Approximate values: calculated results with some random noise added.

The approximate DFT (r2SCAN) data give the dopant energy in bulk Si relative to bulk Si0.75Ge0.25 for Br_i at the Si/Si0.75Ge0.25(001) heterointerface (1.66×10¹⁴ per cm²) (remark: the alloy is an ordered stand-in) as -0.09 eV.
Entry for Si-site P at the junction of amorphous Ti0.33Si0.67 with Si (sample no. 2, layer 2, site no. 4, local environment: 1 Ti, 4 Si): approximate r²SCAN (VASP, relaxed) ΔΦBn = about -0.13 eV.
Method: approximate DFT (r2SCAN); property: acceptor ionization energy (-1/0); structure: the La-Si pair (La_Hf–Si_Hf) in ordered Hf0.5Zr0.5O2 (Pc, an ordered alloy) (remark: La_Hf–Si_Hf(-1) can rearrange into a lower defect); value: 0.57 eV.
In this work, the 3D migration energy barrier Em for Si migration by the interstitial mechanism in ZnS (F-43m, zinc-blende, charge 0) (remark: At the highest saddle the closed shell isn't the lowest electronic state) at the approximate hybrid DFT (HSE06) level is 1.04 eV.
Here the upper-bound migration barrier for 2D percolation within the (2 0 -1) plane for interstitial La diffusion in Al2O3 (alumina) (C2/m, θ-phase, +3 charge state) is given by approximate DFT (r2SCAN) as about 2.66 eV.
For the Ta3Mg–a-SiO2 interface (remark: a learned potential made the glass), the unrelaxed W_sep at the approximate DFT (r2SCAN) level of theory is about 1.6 J m⁻².
For migration of the Be_Al–Vac_Al pair in AlAs (aluminum arsenide) (-4 charge state) (remark: The guest and the vacancy have formal charges of one sign, so they may repel, and be kept together only by the definition), approximate DFT (r2SCAN) gives the highest TS energy among impurity hops as 2.0 eV.
The 3D migration energy barrier Em that approximate hybrid DFT (HSE06) assigns to interstitial Ti diffusion in AlAs (aluminum arsenide) (+1 charge state, unpaired electrons: 3) is about 2.20 eV.
Approximate hybrid DFT (HSE06) puts the complex binding energy for neutral pair from neutral constituents (positive if bound) for the Al-Mg pair (Al_Si–Mg_Si) in β-silicon nitride (P63/m) at about 0.1 eV.
We report the approximate DFT (r2SCAN) energy with respect to the main interfacial site when substituting for gallium in the fourth atomic layer of In0.5Ga0.5As for Si replacing Al, Ga or In at the interface of In0.5Al0.5As grown on (001) In0.5Ga0.5As (1.44×10¹⁴ per cm²) as about 0.14 eV.
For the Zr2N2S(0001)/WS2(0001) heterointerface, the approximate r²SCAN+rVV10 with HSE06 band edges Ec(Zr2N2S) - Ec(WS2) is about -0.34 eV.
In the case of Ag in Cu at 450 K, the ΔE_seg (deepest site) from approximate DFT (r2SCAN) is about -0.36 eV.
According to approximate r²SCAN (VASP, unrelaxed, k points: 3), the segregation energy relative to the bulk for S substituting for Si at site 1, coordinated by 3 Ge and 1 Si, in an amorphous Ti0.50(Si,Ge)0.50 contact layer on Si0.5Ge0.5 (wide sample 6) equals -1.6 eV.
Result for S for Ge in the film (site 8, with 4 Ti and 2 Ge as neighbours) at a contact of amorphous Ti0.50(Si,Ge)0.50 on Si0.5Ge0.5, wide sample 3, approximate r²SCAN (VASP, relaxed, k points: 3) level, segregation energy relative to the bulk: about -3.4 eV.
